Values estimated by a neural network for known or invented materials:

a-Nb₂Hf₂O₉/4H-SiC stack | ML-r²SCAN with hybrid band edges (remark: a learned potential made the glass; this method failed a lab check) | electron barrier: 0.00 eV
a-Ti₀.₆Al₀.₄O₁.₈/GaN stack | ML-r²SCAN with hybrid band edges (remark: a learned potential made the glass; this method failed a lab check) | electron barrier: 1.09 eV